Machine-learning estimates, not calculations

CaZn₂P₂(101̄1) with an InGaP₂(100) [zincblende (110)] overlayer; ML-predicted r2SCAN+rVV10; work of separation: 0.6 J m⁻²
Im-3m W(110) on Pnma PtSi(101); ML-predicted r2SCAN+rVV10; work of separation: 4.1 J m⁻²
ZnIn₂Se₄(100) with a TiAl₃(001) overlayer; ML-predicted r2SCAN+rVV10 (remark: this method failed a lab check: work of separation); work of separation: 1.4 J m⁻²
Rb₂PtCl₆(100) with a Bi₂Ir₂O₇(100) overlayer; ML-predicted r2SCAN+rVV10 (remark: this method failed a lab check: work of separation); work of separation: 0.7 J m⁻²
Nb₃Te₄(101̄0) with an InBi(102) overlayer; ML-predicted r2SCAN+rVV10; work of separation: 0.9 J m⁻²
C-terminated WC(0001) (tungsten carbide structure)–Ir(001) interface; ML-predicted r2SCAN+rVV10 (remark: this method has passed no lab check, and failed one on pairs that react); work of separation: 6.1 J m⁻²
PdCoO₂(0001) with a Ba₃SnO(100) overlayer; ML-predicted r2SCAN+rVV10; work of separation: 3.9 J m⁻²
LaPb₃(100) with a TiTc(100) overlayer; ML-predicted r2SCAN+rVV10; work of separation: 2.7 J m⁻²
BaGeF₆(112̄0) with a V(100) overlayer; ML-predicted r2SCAN+rVV10 (remark: this method failed a lab check: work of separation); work of separation: 1 J m⁻²
P63/mcm Hf5Si3(10-10) on Cmc21 Ca3Ti2O7(100); ML-predicted r2SCAN+rVV10 (remark: this method failed a lab check: work of separation); work of separation: 2.1 J m⁻²
I4/mcm Ta2Ni(110) on Pnma IrGe(001); ML-predicted r2SCAN+rVV10; work of separation: 4.8 J m⁻²
TaP(103) with an IrGe(001) overlayer; ML-predicted r2SCAN+rVV10; work of separation: 2.2 J m⁻²